Estimates, from a fitted model

# ML-estimated lattice constant c [nm]; ML-estimated Debye temperature [K]; ML-estimated thermal conductivity λ [W/m·K]
tetragonal RbTiF4 (P4/nmm): 0.732 333 1.70
Y2RhAu2 (P4/mbm): 0.4653 213 18.3
rhombohedral NaB3H6Te2O14 (R-3m): 1.532 397 1.88
tetragonal SrEu2P2 (I4/mmm): 1.092 250 2.06
AgV4S8ClO24 (I4): 0.833 298 1.95
tetragonal MgP2 (P43212): 1.166 406 7.1
tetragonal Cu2Zn0.4Co0.6SnS4 (I-4): 1.100 295 2.39
hexagonal Zn3BO3F3 (P63/m): 0.652 415 2.81
trigonal Ge1.928Sb1.82Te4.64Si0.4904Pb0.1226 (P-3m1): 1.637 189 0.69
tetragonal K2SrN2I2O6 (I41/amd): 1.319 199 0.93
rhombohedral AlGe3SbTe6 (R-3m): 2.613 188 0.81
rhombohedral NaBaCa9P7O28 (R3c): 1.294 525 1.86
tetragonal YMn4Nb2 (I4/mmm): 0.764 353 6.3
hexagonal NbIr2 (P63/mmc): 0.578 371 21.2
tetragonal ZnCrGaTe4 (I-42m): 1.219 200 1.61
hexagonal CuSi6Ni6 (P6/mmm): 0.763 471 29.2
tetragonal MgSi2Cu2 (I4/mmm): 1.002 422 76
rhombohedral Sr3BiSb3O12 (R-3): 1.598 432 1.61
rhombohedral Ir3S13 (R-3c): 0.974 311 12.5
Dy3TbTlSe7 (P63): 1.007 210 0.70
tetragonal KGaAs (P4/nmm): 1.081 233 3.25
hexagonal NdScIn (P63mc): 0.802 231 4.89
HoCo2Ge1.6Sb0.4 (I4/mmm): 0.963 346 17.9
hexagonal Ca4Cu3Ge5Rh2 (P63/mmc): 1.006 324 22.6